Formula & Space group & System & Theory & Total energy change on exchanging the positions of two nearby atoms [eV] \\
\hline
Hf$_{4}$AgC$_{3}$ & P6$_{3}$/mmc & one silver and one hafnium atom with their lattice sites swapped, charge: 0 & ML-r²SCAN & 3.21 \\